- TaSb$_2$(20$\bar{1}$) grown on Ba$_2$CaWO$_6$(001): ML-r2SCAN+rVV10 shortest distance across 1.95 Å
- Mg$_4$CoAl (Immm, No. 71): ML-r2SCAN spin polarisation of current 45 %